ML estimates for known or invented materials (not calculations)

orthorhombic Zn6Pd5Ir [#71] by ML-r2SCAN → transport spin polarization Pt 21 %